Machine-learning estimates for known or invented materials

## O-doped Co at 850 K
ML-r2SCAN meta-GGA results
intergranular segregation free energy: -1.0 eV

## tetragonal MgZrCo2Bi2 (space group I-42d), temperature: 300 K
ML-r2SCAN meta-GGA results
lattice thermal conductivity κl in the absence of isotopic disorder: 8 W/m·K

## monolayer PdSe2 on Ir(100)
ML-r2SCAN+rVV10 results
ideal work of separation (unrelaxed): 3.4 J m⁻²

## orthorhombic Nb2C(100) on top of fcc Ni(100)
ML-r2SCAN+rVV10 results
remark: this method failed a lab check
separation work: 4.3 J m⁻²

## tetragonal Ti7Ta8 (space group P42/mnm)
ML-r2SCAN meta-GGA results
E_form: 0.1 eV/atom

## monolayer PtSe2 on NbN(100)
ML-r2SCAN+rVV10 with HSE06 band edges results
remark: this method failed a lab check
n-type Schottky barrier height: 0.7 eV

## orthorhombic Sb2O2(SO3) (space group Aem2)
ML-HSE06 hybrid DFT results
remark: without LO-TO splitting
top zone-centre optical mode: 1139 1/cm

## trigonal Sc3TiSn2N2 (space group P3m1)
ML-DFT (PBEsol) results
E_form: -1.3 eV/atom